crystal; symmetry; theory; interband contribution to ε_2 at 3 eV
P1 Sn1 Zr4; P4/mmm; ML-r²SCAN; 13.7
Ni9 Rh8 V6; P-1; ML-r²SCAN; 23.5
Y2Co3Sn5; Cmc21; ML-r²SCAN; 17.4
Al2 Nb3 Sb2 Zr1; P4/nmm; ML-r²SCAN; 17.0
NbPt14Al; P4/mmm; ML-r²SCAN; 15.7
Ge1 Ru4 V3; Pmmm; ML-r²SCAN; 31.2
Ba5 N1 Pt1; C2/c; ML-r²SCAN; 4.71
Au8CuAs2; Immm; ML-r²SCAN; 10.9
Ge4 La2 Pd1 Zn3; P-4m2; ML-r²SCAN; 14.9
Au5 Cu3; Cmmm; ML-r²SCAN; 7.76
BaY2Ca; Pmm2; ML-r²SCAN; 5.78
Al1 Ge7 Ru4; I-4m2; ML-r²SCAN; 18.5
Bi2 Pd1 Sm1; P4/nmm; ML-r2SCAN+rVV10; 12.7
Al9 Ir3 Y2; Cmcm; ML-r²SCAN; 18.5
Pt2 Se1 Y3; P-3m1; ML-r2SCAN+rVV10; 5.92
Ga1 Ge1 Sr1; P-6m2; ML-r²SCAN; 13.7
Cu2 La3 Si3; Cmcm; ML-r²SCAN; 12.2
Al8 Pt4 Si12 Sn15; C2/c; ML-r²SCAN; 22.1
CrPd2Cu2; C2/m; ML-r²SCAN; 13.6
HfRhIrCu; Pmmm; ML-r²SCAN; 24.5
Hf2 Mg6 Zr1; P6/mmm; ML-r²SCAN; 10.6
Mo3 Si4 Tb2; P21/c; ML-r²SCAN; 15.8
Hf1 La2 Sb3; I4/mmm; ML-r2SCAN+rVV10; 12.5
NbMoFeCoSi2; Pmn21; ML-r²SCAN; 20.1
Co1 Os1 Rh9 Sb5 Y1; I-4m2; ML-r²SCAN; 15.0
Au1 Cu4 Ho1; F-43m; ML-r²SCAN; 11.7
Na5Ru2Pd; I4/mcm; ML-r²SCAN; 8.1
Au10 Ca3 Hf6 Ta2; P-62m; ML-r²SCAN; 10.1
Y3AuGa2; P4/mmm; ML-r²SCAN; 12.6
NbIr6Cd; P-6m2; ML-r²SCAN; 27.1
Ca2 Ga3 Hf1 Sc1 Si3; I4mm; ML-r²SCAN; 15.7
AcRhSb2; P4/nmm; ML-r²SCAN; 9.7